Estimates for ideal, clean interfaces

crystal & functional & remark & result \\
\hline
Pm-3m YZn(100) grown on I4/mmm WSi2(001) & ML-estimated r²SCAN+rVV10 & - & separation work 3.76 J m-2 \\
Na(110) on K-ended KMgF3(001) (cubic perovskite structure) & ML-estimated r²SCAN+rVV10 & this method failed a lab check: a work of adhesion's change between two substrates & ideal work of separation (W_sep) 0.2 J m-2 \\
Im-3m Na(111) grown on Fm-3m Co(110) & ML-estimated r²SCAN+rVV10 & - & separation work 1.48 J m-2 \\
I4_1/a BaWO4(101) grown on Ama2 Sr2SnS4(100) & ML-estimated r²SCAN+rVV10 & - & separation work 0.53 J m-2 \\
Pnma SrNbO3(010) on Fd-3m MgCu2(100) & ML-estimated r²SCAN+rVV10 & - & separation work 1.77 J m-2 \\
Ir(001)/Ru-ended RuSi(111) & ML-estimated r²SCAN+rVV10 & this method has passed no lab check, and failed one on pairs that react & ideal work of separation (W_sep) 4.42 J m-2 \\
Ca(111)/HfSi(111) & ML-estimated r²SCAN+rVV10 & this method has passed no lab check, and failed one on pairs that react & ideal work of separation (W_sep) 1.92 J m-2 \\
I4/mmm TiAl3(112) grown on F-43m SiC(110) & ML-estimated r²SCAN+rVV10 & this method failed a lab check: work of separation & separation work 2.99 J m-2 \\
F-43m GaSb(100) grown on I-4 ZnIn2Te4(100) & ML-estimated r²SCAN+rVV10 & - & separation work 1.18 J m-2 \\
P6_3/mmc Ho(10-11) grown on P6_3/mmc ScTe(10-10) & ML-estimated r²SCAN+rVV10 & - & separation work 1.35 J m-2 \\
Im-3m Mo(100) grown on I-4 ZnIn2Te4(001) & ML-estimated r²SCAN+rVV10 & this method failed a lab check: work of separation & separation work 2.66 J m-2 \\
P4_2/mnm TiO2(100) grown on Fm-3m AgBr(100) & ML-estimated r²SCAN+rVV10 & - & separation work 0.34 J m-2 \\